Estimated by a model fitted to DFT

1. alpha-Al2O3 (R-3c), C on Al's site next to interstitial Cu: surrogate hybrid DFT (HSE06) binding energy of the complex (C_Al′′′ + Cu_i× -> (C_Al–Cu_i)′′′, > 0 is attractive) 4.67 eV
2. wurtzite GaN, Ga self-interstitial paired with Cl at an interstitial site (Ga_i–Cl_i): ML-estimated hybrid DFT (HSE06) binding energy of the complex (neutral pair from neutral constituents, > 0 is attractive) 1.92 eV
3. monoclinic HfO2 (P21/c), Be on Hf's site next to La on Hf's site: estimated hybrid DFT (HSE06) binding energy of the complex (Be_Hf• + La_Hf• -> (Be_Hf–La_Hf)••, > 0 is attractive) 1.54 eV
4. beta-Ga2O3 (C2/m), Te on O's site next to Zn on Ga's site: ML-hybrid DFT (HSE06) binding energy of the complex (Te_O•••• + Zn_Ga′ -> (Te_O–Zn_Ga)•••, > 0 is attractive) 2.4 eV
5. 4H-SiC, O substitutional on C paired with a Bi substitutional on Si (O_C–Bi_Si): ML-predicted hybrid DFT (HSE06) binding energy of the complex (Bi_Si• + O_C•• -> (Bi_Si–O_C)•••, > 0 is attractive) -0.92 eV
6. α-quartz SiO2 (P3221), Li on Si's site next to a vacancy of O: ML-estimated hybrid DFT (HSE06) binding energy of the complex (Li_Si′′ + V_O× -> (Li_Si–V_O)′′, > 0 is attractive) 2.78 eV
7. monoclinic ZrO2 (P21/c), W on Zr's site next to interstitial Na: ML-estimated hybrid DFT (HSE06) binding energy of the complex (neutral pair from neutral constituents, > 0 is attractive) 0.79 eV